SmRhIn in P-62m
functional: ML-r²SCAN
ε′(633 nm): 2.1

Mg3Ge2PtIn3 in P-62m
functional: ML-r²SCAN
ε′(633 nm): 3.1